# Machine-learning estimates for real and hypothetical materials (not calculations)

With an ML model of the study of adsorption in HSE06 (starting from r2SCAN's structures), we obtain for the (01-13) Ga2O9Sc4 surface (P-3c1) a ΔE_F* (HSE06) of 0.37 eV.
With an ML model of the study of adsorption in HSE06+D4 (starting from r2SCAN+rVV10's structures), we obtain for the (111) surface of Y4PoTe6S5 (Fdd2) an O adsorption energy (HSE06+D4) of 0.64 eV.
Calculations on the (010) Ag2BiO3 surface (Pnna) with ML-RPBE yield a RPBE adsorption energy of H of -0.93 eV.
With ML-RPBE, we obtain for the (100) IrPt4Rh2Si2Sr surface (P4/mmm) a RPBE adsorption energy of H of -0.63 eV.